Learned estimates of DFT results for possibly hypothetical materials (not calculations):

Mg and Zn on each other's sites in BaMgZn in P-62m (charge: 0) was studied in ML-r2SCAN, where its energy to exchange two nearby atoms equals 0.16 eV.
Rh/O site exchange in nickel rhodium oxide Ni₂Rh₂O₅ in C2/m (charge: 0) was studied in ML-r²SCAN+U, where its energy to exchange two nearby atoms equals 5.76 eV.
Within ML-r2SCAN, Ba and Hf on each other's sites in KBaHfTaO6 in R3 (charge: 0) is found to have an energy to exchange two nearby atoms of 5.60 eV.
As/Nb site exchange in ruthenium niobium arsenide Ru₂NbAs in Fm3̄m (charge: 0) was studied in ML-r2SCAN, where its energy to exchange two nearby atoms equals 0.76 eV.